Approximate values from a learned model for real and hypothetical materials.

With ML-DFT (r2SCAN), we obtain for Te in Cu at 500 K a grain-boundary segregation free energy ΔG_seg of -1.0 eV.
Calculations on the Mo(Y) alloy at 500 K with ML-DFT (r2SCAN) yield a grain-boundary segregation free energy ΔG_seg of -1.5 eV.
Calculations on the Al(Au) alloy at 500 K with ML-DFT (r2SCAN) yield a grain-boundary segregation free energy ΔG_seg of -0.5 eV.
With ML-DFT (r2SCAN), we obtain for the Ti(Tc) alloy at 650 K a grain-boundary segregation free energy ΔG_seg of -0.4 eV.
With ML-DFT (r2SCAN), we obtain for the Ta(Ti) alloy at 550 K a grain-boundary segregation free energy ΔG_seg of -0.4 eV.
With ML-DFT (r2SCAN), we obtain for Cd in Mo at 800 K a grain-boundary segregation free energy ΔG_seg of -1.0 eV.
With ML-DFT (r2SCAN), we obtain for the Ag(O) alloy at 800 K a grain-boundary segregation free energy ΔG_seg of -0.3 eV.
Calculations on the Pt(F) alloy at 550 K with ML-DFT (r2SCAN) yield a grain-boundary segregation free energy ΔG_seg of -0.6 eV.